Rough figures, taken from calculations and perturbed at random.

Q: What is the approximate LDA (Quantum ESPRESSO, on a learned potential's structure) segregation energy per defect for the B-decorated Ru (10-11) grain boundary (interstitial sites 1 and 3 occupied)? A: -0.8 eV.
At the approximate LDA (VASP, on a learned potential's structure, mesh ang: 32) level, the segregation energy per defect for the Cu Σ3(111) grain boundary with S substituted at the loose site (4× supercell) is 0.1 eV.
Note on the O-doped Rh Σ5(210) GB (interstitial site 1): segregation energy per defect with approximate r2SCAN meta-GGA is -1.44 eV.
Estimated segregation energy per defect for the Ru grain boundary on (10-13) with interstitial hole 1 occupied by C (approximate r2SCAN (Ansatz, on a learned potential's structure, coarse mesh)): -0.8 eV.
The entry for a Σ13(510) GB in molybdenum with a substitutional sulfur solute at the expanded site records the approximate r2SCAN (Ansatz, on a learned potential's structure, mesh ang: 32) segregation energy per defect as -0.9 eV.
Approximate LDA (VASP, on a learned potential's structure, mesh ang: 32) predicts the segregation energy per defect for a Σ3(111) grain boundary in Ir with O in hole 2 to be -1.63 eV.
We consider a Σ9(114) grain boundary in W with Si at interstitial site 1 and C at interstitial site 3, for which the approximate r2SCAN meta-GGA segregation energy per defect is -1.57 eV.
Note on a (10-13) grain boundary in Ru with S for its roomy atom and S for its tight atom, in a 2-fold cell: segregation energy per defect with approximate r2SCAN (Ansatz, relaxing) is about -0.84 eV.
The short answer is that the approximate r2SCAN meta-GGA segregation energy per defect for a (31-40) grain boundary in Ru with C at interstitial site 2 and vacancies at both the expanded site and the compressed site is about -1.46 eV.
The short answer is that the approximate r2SCAN (VASP, on a learned potential's structure, cutoff ev: 450, mesh ang: 32, semicore: True) segregation energy per defect for the Ru grain boundary on (11-21) with interstitial hole 1 occupied by O is -0.6 eV.
